Surrogate-model predictions

According to estimated r²SCAN+rVV10, 4H-structured SiC (11−20) with a NiAl (110) overlayer (remark: this method failed its lab check) has a work of separation of 2.38 J m⁻².
At the estimated r²SCAN+rVV10 level, P42/mnm RuO2(101) on Pm-3m LaZn(111) shows a work of separation of 5.36 J m⁻².
According to estimated r²SCAN+rVV10, the BeO (10-10)/BaAl$_{2}$O$_{4}$ (0001) interface has a work of separation of 2.15 J m⁻².
At the estimated r²SCAN+rVV10 level, the Ru (0001)/Ni$_{2}$Ge (100) interface shows a work of separation of 3.64 J m⁻².
At the estimated r²SCAN+rVV10 level, the WC (10-10)/NbAs$_{2}$ (001) interface shows a work of separation of 3.55 J m⁻².
At the estimated r²SCAN+rVV10 level, the Re (0001)/PbSb$_{2}$O$_{6}$ (11-20) interface (remark: this method failed a lab check: work of separation) shows a work of separation of 2.83 J m⁻².
At the estimated r²SCAN+rVV10 level, TiSi-terminated Ti$_{5}$Si$_{3}$ (0001) with a CuZn (110) overlayer (remark: this method has passed no lab check, and failed one on pairs that react) shows a work of separation of 2.84 J m⁻².
At the estimated r²SCAN+rVV10 level, the LiI (100)/Ca$_{3}$BiN (100) interface shows a work of separation of 0.73 J m⁻².
At the estimated r²SCAN+rVV10 level, the Pd$_{3}$Te$_{2}$ (110)/Al (100) interface shows a work of separation of 2.74 J m⁻².
According to estimated r²SCAN+rVV10, the Ti$_{2}$AlN (0001)/TmIn$_{3}$ (110) interface has a work of separation of 3.07 J m⁻².
At the estimated r²SCAN+rVV10 level, RuB$_{2}$ (210) with an Ir (111) overlayer (remark: this method has passed no lab check, and failed one on pairs that react) shows a work of separation of 4.1 J m⁻².
At the estimated r²SCAN+rVV10 level, the BaTe (100)/Y$_{2}$Ge$_{2}$O$_{7}$ (001) interface shows a work of separation of 0.85 J m⁻².
According to estimated r²SCAN+rVV10, I41md NbP(103) on P6/mmm AlB2(0001) has a work of separation of 2.57 J m⁻².
At the estimated r²SCAN+rVV10 level, Cmcm BaPd(111) on Fm-3m Al(111) shows a work of separation of 1.78 J m⁻².
At the estimated r²SCAN+rVV10 level, the Pt (100)/YZn (110) interface shows a work of separation of 4.88 J m⁻².
At the estimated r²SCAN+rVV10 level, the Pd$_{16}$S$_{7}$ (110)/NdZn (110) interface shows a work of separation of 3.15 J m⁻².
According to estimated r²SCAN+rVV10, the SrN$_{2}$O$_{6}$ (100)/CsPbCl$_{3}$ (100) interface has a work of separation of 0.4 J m⁻².
At the estimated r²SCAN+rVV10 level, the NbRu (110)/Ga (111) interface shows a work of separation of 3.31 J m⁻².
According to estimated r²SCAN+rVV10, the TiSi$_{2}$ (111) [Fddd]/ThTe (100) interface has a work of separation of 3.45 J m⁻².
At the estimated r²SCAN+rVV10 level, the Sr$_{3}$Sn$_{2}$O$_{7}$ (100)/BaMoO$_{4}$ (001) interface shows a work of separation of 0.85 J m⁻².
At the estimated r²SCAN+rVV10 level, the TaTe$_{2}$ (20-1)/BiCuS$_{2}$ (001) interface (remark: this method failed a lab check: work of separation) shows a work of separation of 0.43 J m⁻².
According to estimated r²SCAN+rVV10, the SrPd$_{2}$ (111)/Ti$_{2}$C (111) interface has a work of separation of 2.8 J m⁻².
At the estimated r²SCAN+rVV10 level, the Ag (111)/YAlO$_{3}$ (100) interface (remark: this method failed a lab check: work of separation) shows a work of separation of 0.93 J m⁻².
According to estimated r²SCAN+rVV10, Pm-3m YAg(100) on I4/m Ti5Te4(110) has a work of separation of 1.76 J m⁻².
At the estimated r²SCAN+rVV10 level, LaAlO$_{3}$ (11−20) with a Mo (110) overlayer (remark: this method failed a lab check: a work of adhesion's change between two substrates) shows a work of separation of 1.87 J m⁻².
At the estimated r²SCAN+rVV10 level, P63mc InN(10-10) on R3m KBrO3(11-20) shows a work of separation of 0.75 J m⁻².
At the estimated r²SCAN+rVV10 level, P4/mbm Nb3Si2(110) on Pnma LaYO3(100) (remark: this method failed a lab check: work of separation) shows a work of separation of 2.01 J m⁻².
According to estimated r²SCAN+rVV10, the In (001)/Hf$_{5}$Ge$_{3}$ (10-10) interface has a work of separation of 2.61 J m⁻².
According to estimated r²SCAN+rVV10, the CdTe (110)/AgCd$_{2}$GaS$_{4}$ (100) interface has a work of separation of 0.41 J m⁻².
According to estimated r²SCAN+rVV10, Ce(001) on LiYF4(101) (scheelite structure) (remark: this method failed a lab check: a work of adhesion's change between two substrates) has a work of separation of 0.85 J m⁻².
According to estimated r²SCAN+rVV10, Pnma Ca3AsN(100) on Pm-3m PbTiO3(110) has a work of separation of 1.42 J m⁻².
At the estimated r²SCAN+rVV10 level, Fd-3m Y2Ti2O7(110) on I-42d SiO2(100) shows a work of separation of 1.76 J m⁻².